Surrogate-model predictions (not simulated directly)

We ran ML-r²SCAN+rVV10 on the tetragonal lead fluorobromide (001)/rhombohedral thallium antimony telluride (10-14) interface and found that its shortest interatomic distance across the interface is 3.4 angstrom. We ran ML-r²SCAN+rVV10 on the tetragonal magnesium fluoride (100)/orthorhombic HfGeTe4(010) interface and found that its shortest interatomic distance across the interface is 3.0 angstrom. When the cubic sodium(110)/monoclinic lanthanum oxyorthosilicate (100) interface is calculated with ML-r²SCAN+rVV10, the shortest interatomic distance across the interface is 2.3 angstrom. We ran ML-r²SCAN+rVV10 on the cubic aluminum arsenide (110)/cubic lead fluoride (111) interface and found that its shortest interatomic distance across the interface is 1.7 angstrom. When the orthorhombic bismuth indate (010)/tetragonal CsAuCl3(112) interface is calculated with ML-r²SCAN+rVV10, the shortest interatomic distance across the interface is 2.4 angstrom. When R-3m KLaO2(0001) on Fm-3m TbTe(100) is calculated with ML-r²SCAN+rVV10, the shortest interatomic distance across the interface is 3.6 angstrom. We ran ML-r²SCAN+rVV10 on P63/mmc CrSb(10-10) on Cmcm MgTi2O5(001) and found that its shortest interatomic distance across the interface is 2.0 angstrom. When P4/mmm MnGa(001) on Pnma NiSi(001) is calculated with ML-r²SCAN+rVV10, the shortest interatomic distance across the interface is 2.4 angstrom. When the cubic LaZn(110)/tetragonal copper indium sulfide (101) interface is calculated with ML-r²SCAN+rVV10, the shortest interatomic distance across the interface is 2.5 angstrom. When the monoclinic Ba2Bi2O5(100)/hexagonal AuSn(0001) interface is calculated with ML-r²SCAN+rVV10, the shortest interatomic distance across the interface is 2.1 angstrom. We ran ML-r²SCAN+rVV10 on the trigonal zirconium ditelluride (0001)/tungsten(111) [Pm-3n] interface and found that its shortest interatomic distance across the interface is 2.7 angstrom. We ran ML-r²SCAN+rVV10 on the cubic barium sulfide (100)/tetragonal diplatinum silicide (112) interface and found that its shortest interatomic distance across the interface is 2.4 angstrom. We ran ML-r²SCAN+rVV10 on the hexagonal AuSn(10-10)/cubic rubidium bromide (100) interface and found that its shortest interatomic distance across the interface is 3.1 angstrom. When C2/m CuAl(10-1) on P-3m1 Ge2As2Te5(0001) is calculated with ML-r²SCAN+rVV10, the shortest interatomic distance across the interface is 2.5 angstrom. We ran ML-r²SCAN+rVV10 on the orthorhombic SRO(100)/monoclinic CuNbO3(110) interface and found that its shortest interatomic distance across the interface is 1.9 angstrom. We ran ML-r²SCAN+rVV10 on the cubic rhodium(111)/cubic trinickel silicide (111) interface and found that its shortest interatomic distance across the interface is 2.4 angstrom.